Estimates, from a fitted model

For each compound: ML-estimated atomic volume [Å³]; ML-estimated shear modulus [GPa]; ML-estimated Debye temperature [K]; ML-estimated bulk modulus B [GPa]
YAgS₂: 23, 22.5, 244, 61
Ho₂Zn(SO₄)₂(SeO₃)₂ [P1̄, No. 2]: 13.4, 27.1, 321, 51
Ge₂CMo₂O₆ [Pnma, No. 62]: 13.6, 42.8, 393, 74
KCaP₃Se₉: 27, 9.5, 168, 19.8
Sb₁.₅₆Bi₀.₄₄S₃ [Pnma, No. 62]: 24, 17.8, 209, 32.7
ScIrBi: 21, 49.7, 219, 127
SrFe₂Se₃: 24, 17.1, 205, 35.6
EuB₂Rh₂ [Fddd, No. 70]: 14.7, 64, 322, 148
Co₂As₂HF₁₄: 12.9, 13.6, 264, 19.0
Na₂W₂O₅: 11.8, 67, 410, 126
AgMgO₄P: 11.6, 45.5, 452, 97
Rb₂Fe₃As₄H₄O₁₂: 14.4, 19.0, 295, 36.7
KVGa₂AsS₇: 23, 13.8, 233, 23.9
TlCdGaS₃: 25, 16.1, 192, 33.2
HoCrSeO₆: 11.6, 76, 494, 154
ordered Hf₀.₅Ti₀.₅S₂: 21, 26.9, 265, 40.6
LuOF: 12.6, 75, 380, 147
K₂Ni₃Se₄O₁₂: 14.4, 25.1, 328, 42.6
ScAu0.52Pd0.48Sn: 21, 47.9, 304, 99
F [Cmce, No. 64]: 15.3, 3.34, 153, 3.89
TlGa5SiS10: 23, 21.5, 273, 39.7
AgSn₂As₃O₁₂: 14.0, 41.4, 392, 99
MoTlSe₂: 23, 22.2, 165, 51
CeCu2Au3: 18.0, 33.9, 205, 114
KSn₂O₄: 14.7, 43.2, 358, 99
ReNi: 12.7, 138, 419, 288
C₆H₄GaI: 14.6, 5.2, 191, 10.4
K2W3As4O20: 14.5, 34.5, 338, 49.0
CsCd2HSe2O7: 15.9, 16.9, 235, 37.5
Eu₂W₃H₂Se₂O₁₇ [P2₁/m, No. 11]: 13.0, 32.1, 306, 70
Sr₃Ti₀.₈Si₀.₂FeO₆.₇₆: 13.2, 67, 477, 135
Dy₆BiH₂I₂Br: 25, 29.1, 203, 54